Neural-network predictions for possibly hypothetical materials (not first-principles results).

CaCuO2 (space group Cmmm), (111) surface, from the bulk band edges; ML-DFT (r2SCAN); ionisation energy 4.68 eV
Pb2SnPoO6 (space group R3m); ML-hybrid DFT (HSE06); total (electronic + ionic) dielectric constant 57.4
La2PdIn(103) (space group P4/mmm); ML-DFT (r2SCAN); E_ads of H2O (r2SCAN) -0.79 eV
Pm-3m CoGa(110) on C2/c Y2SiO5(10-1); ML-r2SCAN+rVV10 with HSE06 band edges (remark: this method failed a lab check); electron Schottky barrier 2.63 eV
MgTi4Ge2N3 (space group Immm), (100) surface; an ML model of the study of adsorption in HSE06+D4 (starting from r2SCAN's structures); HSE06+D4 adsorption energy of hydrogen -0.55 eV
Ge14H13N3O6 (space group P21); ML-r2SCAN+rVV10; E_f -0.50 eV/atom
LiAl(CN2)2(110) (space group P21/m); ML-DFT (r2SCAN); surface energy γ 0.50 J m⁻²
Al0.375Ga0.625N/In0.0625Al0.1875Ga0.75N heterojunction (substrate: GaN(10−10)); ML-HSE06 + spin-orbit coupling (remark: this method failed a lab check); conduction-band offset (In0.0625Al0.1875Ga0.75N minus Al0.375Ga0.625N) -0.34 eV